Calculated results with some random noise added

When boron replacing carbon paired with beryllium replacing silicon in 4H-silicon carbide (P63mc, #186) is calculated with approximate HSE06 (remark: B_C–Be_Si(+2) can rearrange into a lower defect; B_C–Be_Si(+2) has rearranged away from the named sites; B_C–Be_Si can rearrange into a lower defect), the transition level (2+/1-) below E_c is 2.97 eV.
We ran approximate HSE06 on Al on Si's site next to Ge on Si's site in α-quartz SiO2 (P3221) and found that its donor level (1+/0) below E_c is 7.44 eV.